Output of a DFT surrogate for materials that may not exist (not first-principles results)

V (110) deposited on rhombohedral perovskite-type LaAlO3 (10−14) was studied in ML-r2SCAN+rVV10 with HSE06 band edges, where its electron Schottky barrier equals 1.05 eV.